A fitted model's guesses for materials that may not exist:

With ML-r2SCAN+U, we obtain for TaCrMoO6 (space group P3m1) an estimated band gap of 1.2 eV.
Calculations on BiAl0.25Y0.75O3/KTaO3 on SrTiO3(001) with an ML model of a dielectric-dependent hybrid+SOC (remark: this method failed a lab check) yield an electron barrier from the first layer into the second of -0.9 eV.
With ML-r²SCAN, we obtain for the (112) face of orthorhombic ZnGeTeO6 (space group Pmmm) an ionization energy of 7.7 eV.
Calculations on amorphous Ge53Ta35H5N7 at 2.078 g/cm³ with ML-r2SCAN+rVV10 (remark: a learned potential made the glass) yield a Young's modulus of 112 GPa.
Calculations on Sr in dilute solid solution in hexagonal elemental ruthenium (space group P63/mmc) with ML-r²SCAN yield a heat of solution from its element of 4.8 eV.
Calculations on Y2Sc2SnGeTe2 (space group Cm) with ML-r2SCAN+rVV10 yield a bulk modulus of 66 GPa.
Calculations on Ir in dilute solid solution in copper with ML-r²SCAN yield a heat of solution from its element of 0.3 eV.
Calculations on the (111) face of cubic Rh3BiO6 (space group Ia-3) with ML-r²SCAN yield an ionization energy of 4.6 eV.
Calculations on orthorhombic Ba5P2O2 (space group Ima2) with ML-r2SCAN+rVV10 yield a formation energy of -1.9 eV/atom.
With ML-r²SCAN, we obtain for a neutral Sc-site vacancy in orthorhombic Sc2TeS2 (space group Immm) (scandium-rich environment) a formation energy of 7.2 eV.
With ML-r2SCAN+rVV10 with HSE06 band edges, we obtain for Ta(110) on Ga2O3(0001) (corundum structure) an electron barrier of 0.6 eV.
With ML-HSE, we obtain for orthorhombic RbAlCl4 (space group Pnna) an estimated band gap of 6.9 eV.
With ML-r²SCAN, we obtain for amorphous Si93Sr7 oxynitride with 60% N (remark: a learned potential made the glass) a static dielectric constant of 7.5.
Calculations on BaZr0.75Ti0.25O3/Ba0.5Sr0.5HfO3 on Sr0.5Pb0.5SnO3(001) with an ML model of a dielectric-dependent hybrid+SOC (remark: this method failed a lab check) yield an electron barrier from the first layer into the second of 1.5 eV.
Calculations on crystalline Zr3Pt on amorphous Al2O3 with ML-r²SCAN (remark: a learned potential made the glass) yield a unrelaxed work of separation of 3.8 J/m².
With ML-r²SCAN, we obtain for tetragonal CaBe6Si15Ni2PN25 (space group P42) (for T = 300 K) an isotopically pure lattice thermal conductivity of 21 W/(m K).
Calculations on Hf0.57Zr0.24Y0.19O0.818N0.725 glass with ML-r²SCAN (remark: a learned potential made the glass) yield a static dielectric constant of 25.
With ML-r2SCAN+rVV10, we obtain for Ge/Sn site exchange in rhombohedral SnGe3S4 (space group R3m) (charge: 0) an energy to exchange two nearby atoms of -0.1 eV.
Calculations on CrCoSb2 (space group P-3m1) with ML-r²SCAN yield a formation energy of -0.1 eV/atom.
With ML-r2SCAN+rVV10, we obtain for orthorhombic Ba3SbAs (space group Pnma) (for T = 300 K) an isotopically pure lattice thermal conductivity of 0.6 W/(m K).
Calculations on Ge11Se38S51 glass with ML-r2SCAN+rVV10 (remark: a learned potential made the glass) yield a Young's modulus of 11 GPa.
With ML-r2SCAN with HSE06 band edges, we obtain for Si at the P position in monoclinic Au3SnP7 (space group P21/m) (remark: further charges may be stable) a transition level above valence band (0/-1) of 0.0 eV.
With ML-HSE06+SOC, we obtain for the InAlAs (75% In)/InAsP (25% P) heterojunction (substrate: InP(001)) (remark: this method failed a lab check) an electron barrier from the first layer into the second of -0.2 eV.
With ML-HSE, we obtain for triclinic Li4WO2N2 (space group P-1) an estimated band gap of 4.7 eV.